Surrogate-model predictions

## h-BN, Li_B-Si_N complex
ML-estimated HSE06 results
remark: shallow levels aren't counted
transition level above valence band (-1/-3): 5.03 eV

## rock-salt MgO, vacant oxygen site next to a V_O vacancy
ML-estimated HSE06 results
remark: shallow levels aren't counted
thermodynamic +3/+2 level above the valence band: 2.14 eV

## monoclinic HfO2 [P21/c], Cd_Hf-In_Hf pair
ML-estimated HSE06 results
remark: shallow levels aren't counted
thermodynamic charge transition level (+1/0) from the valence band: 0.29 eV

## θ-Al2O3, single W atom replacing Al adjacent to Sr on the Al sublattice
estimated HSE06 results
remark: shallow levels aren't counted
ε(+1/0) referenced to the valence band edge: 3.24 eV

## alpha-quartz SiO2, nearest-neighbour pair of interstitial Na and the Cu interstitial
ML-estimated HSE06 results
remark: shallow levels aren't counted
+2/0 thermodynamic level (from VBM): 4.46 eV

## diamond-cubic Ge [Fd-3m], first-neighbour pair formed by the Fe interstitial and one Te atom in place of a host Ge atom
ML-predicted HSE06 results
remark: shallow levels aren't counted
energy of the +2/+1 transition above the valence band top: 0.64 eV

## fluorite CaF2, Be in place of one Ca atom paired with a Na interstitial
surrogate HSE06 results
remark: shallow levels aren't counted
transition level above valence band (+2/+1): 0.86 eV

## diamond, 1NN complex of the O-on-C substitution with an interstitial Be atom
ML-HSE06 results
remark: shallow levels aren't counted
transition level above valence band (0/-1): 3.63 eV

## diamond cubic Si, Ag_Si-N_i pair
ML-HSE06 results
remark: shallow levels aren't counted
0/-1 ionization level above the VBM: 0.78 eV

## β-Si3N4, S in place of one N atom beside an Al_Si substitution
ML-estimated HSE06 results
remark: shallow levels aren't counted
thermodynamic +1/0 level above the valence band: 0.16 eV

## wurtzite GaN [P63mc], nearest-neighbour configuration of the Ca_Ga substitutional defect and a single C atom replacing N
ML-HSE06 results
remark: shallow levels aren't counted
ε(-1/-2) referenced to the valence band edge: 2.37 eV

## 2H-MoS2, one Mn atom in an interstitial position and the Sb_Mo substitutional defect side by side
ML-estimated HSE06 results
remark: shallow levels aren't counted
thermodynamic charge transition level (+1/0) from the valence band: 1.26 eV

## hafnon, HfSiO4, single Mg atom replacing Si as a nearest neighbour of Ti substituting for Hf
ML-HSE06 results
remark: shallow levels aren't counted
+2/+1 charge-state transition energy above the VBM: 0.07 eV

## bulk 2H-WSe2, Hf in place of one W atom paired with S on the Se site
ML-HSE06 results
remark: shallow levels aren't counted
(0/-1) level measured from the valence band maximum: 0.21 eV

## HfZrO4 [Pc], H at an interstitial site and Ag substituting for Zr on neighbouring sites, an ordered alloy
surrogate HSE06 results
remark: shallow levels aren't counted
position of the +2/+1 level above the VBM: 0.35 eV

## 4H-SiC, complex of a Si vacancy and a Ni interstitial
ML-HSE06 results
remark: shallow levels aren't counted
E(0/-1) − E_VBM: 1.5 eV

## w-AlN, Ga at an Al site paired with a C_i interstitial
estimated HSE06 results
remark: shallow levels aren't counted
ε(-1/-2) above the valence band maximum: 3.89 eV

## tetragonal SrTiO3, Be_Ti-La_Sr pair
ML-predicted HSE06 results
remark: shallow levels aren't counted
+1/-1 thermodynamic level (from VBM): 0.84 eV

## cuprite Cu2O, In on the Cu sublattice in the first coordination shell of Si occupying one Cu site
ML-estimated HSE06 results
remark: shallow levels aren't counted
transition level above valence band (+1/0): 1.4 eV

## zinc-blende GaAs, C substituting for Ga paired with a Nb atom occupying a Ga site
ML-estimated HSE06 results
remark: shallow levels aren't counted
transition level above valence band (+3/+2): 0.13 eV

## monoclinic ZrO2, complex of Ga replacing an O atom and a Ga_Zr substitution
estimated HSE06 results
remark: shallow levels aren't counted
transition level above valence band (-1/-2): 3.57 eV

## rhombohedral LaAlO3, Be_i interstitial paired with a manganese atom at an interstitial site
ML-HSE06 results
remark: shallow levels aren't counted
ε(+5/+4) above the valence band maximum: 1.54 eV

## β-Ga2O3, vacancy on the Ga sublattice paired with C occupying one O site at nearest-neighbour distance
ML-HSE06 results
remark: shallow levels aren't counted
ε(+3/+1) referenced to the valence band edge: 2.51 eV

## wurtzite ZnO, vacancy on the O sublattice with Ag substituting for Zn as its nearest neighbour
surrogate HSE06 results
remark: shallow levels aren't counted
transition level above valence band (+1/-1): 2.01 eV